Values estimated by a neural network for known or invented materials

CaVO3F (space group C2/m) by ML-r²SCAN → static dielectric constant 10.7
Nb6AlB6PtW (space group I-4m2) by ML-r²SCAN → free-carrier plasma frequency 3.14 eV
LaPd6Sn4 (30-31) (space group P-6m2) by ML-r²SCAN → electron work function 4.08 eV
a-SiO2/a-HfO2 interface with U–Tl oxide interlayer (cation ratio 75:25) by ML-r²SCAN (remark: a learned potential made the glass; this method failed a lab check; the HfO2 is largely crystalline) → threshold-voltage change (ΔVTH) -0.397 V
Ta2N3F (space group Amm2) by ML-r²SCAN → mh* 0.85 mₑ
ZrPtZn3 (space group P21/m) by ML-r²SCAN → shear modulus 41.4 GPa
CaO (space group P63mc), V on Ca's site by ML-HSE (remark: further charges may be stable) → (+/0) thermodynamic transition level above the valence band edge 3.84 eV
Os (0001) bonded to ZrO2 (210) (polar orthorhombic hafnia type) by ML-r2SCAN+rVV10 with HSE06 band edges → n-type SBH 2.38 eV